Machine-learning estimates, not calculations

- Pt₃Sn(111) on cubic perovskite-structured strontium molybdate(IV) (110): surrogate r2SCAN+rVV10 (remark: this method has passed no lab check, and failed one on pairs that react) work of separation 1.51 J/m²
- I4/mmm Gd2BiO2(103) on I4/mmm TiH2(101): surrogate r2SCAN+rVV10 work of separation 1.15 J/m²
- cubic xenon(110)/monoclinic hafnium oxide (111̄) interface: surrogate r2SCAN+rVV10 work of separation 0.22 J/m²
- cubic cadmium sulfide (110)/cubic cesium lead chloride (100) interface: surrogate r2SCAN+rVV10 work of separation 0.52 J/m²
- bcc molybdenum(100)/skutterudite iridium triarsenide (100) interface: surrogate r2SCAN+rVV10 (remark: this method failed a lab check: work of separation) work of separation 3.83 J/m²
- half-Heusler yttrium platinum antimonide (110)/trigonal silica(011̄1) interface: surrogate r2SCAN+rVV10 work of separation 1.89 J/m²
- Sr(111) on MoB(112) (α-MoB structure): surrogate r2SCAN+rVV10 (remark: this method has passed no lab check, and failed one on pairs that react) work of separation 2.15 J/m²
- orthorhombic titanium digermanide (010)/monoclinic indium germanate (010) interface: surrogate r2SCAN+rVV10 (remark: this method failed a lab check: work of separation) work of separation 1.54 J/m²
- P-6m2 WN(10-10) on C2/c MgGeO3(110): surrogate r2SCAN+rVV10 (remark: this method failed a lab check: work of separation) work of separation 0.79 J/m²
- orthorhombic calcium orthostannate (010)/tetragonal bismuth oxyselenide (101) interface: surrogate r2SCAN+rVV10 work of separation 0.86 J/m²
- CsCl-type thorium monotelluride (111)/cubic Pd₃Sn(111) interface: surrogate r2SCAN+rVV10 work of separation 2.91 J/m²
- P63/mmc Ta2GaC(0001) on Fm-3m TiC(100): surrogate r2SCAN+rVV10 work of separation 4.29 J/m²
- cubic iron(111)/orthorhombic Y₃GaO₆(110) interface: surrogate r2SCAN+rVV10 (remark: this method failed a lab check: work of separation) work of separation 1.38 J/m²
- tetragonal AgYTe₂(001)/tetragonal Ba₂OTe(001) interface: surrogate r2SCAN+rVV10 work of separation 0.5 J/m²
- P-6m2 TaN(10-11) on P213 PdGa(110): surrogate r2SCAN+rVV10 work of separation 3.33 J/m²
- hexagonal holmium(101̄0)/tetragonal zirconium trialuminide (001) interface: surrogate r2SCAN+rVV10 work of separation 2.9 J/m²
- η′-Cu₆Sn₅(001)/1T-PdTe₂(0001) interface: surrogate r2SCAN+rVV10 work of separation 1.07 J/m²
- P21/c MoO2(100) on P6/mmm NbAu2(10-11): surrogate r2SCAN+rVV10 work of separation 2.38 J/m²
- antiperovskite Ti₃InN(111)/cubic strontium zirconate (100) interface: surrogate r2SCAN+rVV10 (remark: this method failed a lab check: work of separation) work of separation 1.94 J/m²
- hexagonal ruthenium(101̄0)/chalcopyrite magnesium germanium arsenide (001) interface: surrogate r2SCAN+rVV10 (remark: this method failed a lab check: work of separation) work of separation 3.09 J/m²
- P6/mmm HfB2(0001) on P63/mmc PtSb(10-10): surrogate r2SCAN+rVV10 work of separation 3.43 J/m²
- orthorhombic niobium monoboride (001)/tetragonal tin(100) interface: surrogate r2SCAN+rVV10 work of separation 2.67 J/m²
- tetragonal titanium trialuminide (001)/hexagonal neodymium(0001) interface: surrogate r2SCAN+rVV10 work of separation 2.62 J/m²
- fcc palladium(110)/orthorhombic YCuS₂(001) interface: surrogate r2SCAN+rVV10 (remark: this method failed a lab check: work of separation) work of separation 1.37 J/m²
- C15 YNi₂(100)/tetragonal barium tritelluride (001) interface: surrogate r2SCAN+rVV10 (remark: this method failed a lab check: work of separation) work of separation 2.72 J/m²
- tetragonal Zr₃Te(110)/cubic scandium arsenide (100) interface: surrogate r2SCAN+rVV10 work of separation 2.35 J/m²
- oP₁₀-CrB₄(101)/rhombohedral NaErS₂(101̄4) interface: surrogate r2SCAN+rVV10 (remark: this method failed a lab check: work of separation) work of separation 1.11 J/m²
- monoclinic Co₂Al₉(011)/hexagonal Mo₂GaC(0001) interface: surrogate r2SCAN+rVV10 work of separation 4.31 J/m²
- ruthenium(0001) on FeB-structured titanium monosilicide (210): surrogate r2SCAN+rVV10 (remark: this method has passed no lab check, and failed one on pairs that react) work of separation 4.62 J/m²
- hexagonal gallium nitride (101̄0)/post-perovskite CaPtO₃(001) interface: surrogate r2SCAN+rVV10 work of separation 1.9 J/m²
- cubic ScPtSb(110)/monoclinic zirconium triselenide (001) interface: surrogate r2SCAN+rVV10 work of separation 1 J/m²
- monoclinic molybdenum dioxide (101̄)/tetragonal AgYTe₂(100) interface: surrogate r2SCAN+rVV10 (remark: this method failed a lab check: work of separation) work of separation 1.04 J/m²